Within ML-r2SCAN, Mn3Hf2Sn3 (space group Cmcm) is found to have a compression modulus of 86 GPa.
Np3Sc4OsO8 (space group R-3m, rhombohedral) was studied in ML-r2SCAN, where its modulus of elasticity in shear equals 74 GPa.
TiNb deposited on amorphous SiO2 was studied in ML-r2SCAN (remark: a learned potential made the glass), where its unrelaxed work of separation equals 3.05 J/m2.
Gd2Ge2O7 (space group P41212) was studied in ML-HSE06, where its predicted bandgap equals 5.66 eV.
In4Ag2BrF (space group P3m1, trigonal) was studied in ML-r2SCAN, where its enthalpy of formation equals -0.53 eV per atom.
Ca3AlSb3 (space group Pnma, orthorhombic) (temperature: 300 K) was studied in ML-r²SCAN+rVV10, where its lattice contribution to thermal conductivity in the isotopically pure limit equals 1.86 W/m·K.
Substitutional nitrogen on the oxygen site in Pb3GeO5 (space group P21, monoclinic) (defect formation energy minimized over growth conditions) was studied in ML-r²SCAN with HSE06 band edges (remark: further charges may be stable), where its midgap formation energy equals 2.50 eV.
Within ML-r²SCAN+rVV10, In7FeH8C10Br11 (space group Pc, monoclinic) is found to have a predicted bandgap of 0.62 eV.
Li16Ta2ON8 (space group R-3, rhombohedral) was studied in ML-r2SCAN, where its compression modulus equals 83 GPa.
Within ML-r2SCAN, AlVMoS4O19 (space group I-4) is found to have a predicted bandgap of 1.70 eV.
YF3 (space group P63/mmc, hexagonal) was studied in ML-r²SCAN+D4, where its predicted bandgap equals 7.65 eV.
Within ML-HSE06 + SOC, the Cd0.0625Mg0.9375S0.125Te0.875/Hg0.3125Cd0.6875Te heterojunction on CdTe(001) (remark: this method failed a lab check) is found to have an electron barrier from Cd0.0625Mg0.9375S0.125Te0.875 into Hg0.3125Cd0.6875Te of -1.18 eV.
P63/mmc Ti(10-10) on R-3c IrF3(01-12) was studied in ML-r²SCAN+rVV10 with HSE06 band edges (remark: this method failed a lab check), where its n-SBH equals 2.15 eV.
Within ML-r²SCAN+rVV10 with HSE06 band edges, single-layer MoSSe (Se side down)/Cu3Au(111) (remark: this method failed a lab check) is found to have an n-SBH of 0.76 eV.
BaV2Al20 (space group Fd-3m, cubic) was studied in ML-r2SCAN, where its enthalpy of formation equals -0.16 eV per atom.
Within ML-r²SCAN+rVV10 with HSE06 band edges, single-layer PbI2/ZrSiTe (remark: this method failed a lab check) is found to have an n-SBH of 0.71 eV.
Within ML-r2SCAN, YZn4Ge2 (space group C2/m, monoclinic) is found to have a compression modulus of 80 GPa.
Within ML-r2SCAN, largely disordered BeTa deposited on amorphous HfO2 (remark: a learned potential made the glass; this method failed a lab check) is found to have an effective metal work function of 3.69 eV.
The (11-20) surface plane of Ca5Cr5Te14 (space group P-3m1, trigonal) was studied in ML-r2SCAN, where its E_surf equals 0.46 J/m2.
Within ML-r²SCAN+rVV10, a-Al2O3-SiO2-Na2O (molar ratio 58.1:38.7:3.2) (remark: a learned potential made the glass) is found to have a mass density (ρ) of 2.89 g cm⁻³.
La2InTe (space group P4/mmm, tetragonal) was studied in ML-HSE06, where its predicted bandgap equals 0.00 eV.
a-Hf0.87Si0.13O0.96N0.69 was studied in ML-r2SCAN (remark: a learned potential made the glass), where its DC dielectric constant equals 21.5.
Within ML-r2SCAN, the (110) surface plane of Cd3BeS4 (space group I-42m, tetragonal) is found to have an E_surf of 0.50 J/m2.
Within ML-r2SCAN, Ag15Hg2Te2Se2 (space group P4/nmm, tetragonal) is found to have a room-temperature resistivity of 24.1 μΩ-cm.